Fe1 Ni3 Si4 (R-3m) was studied in ML-DFT-r2SCAN, where its formation energy equals -0.39 eV/atom.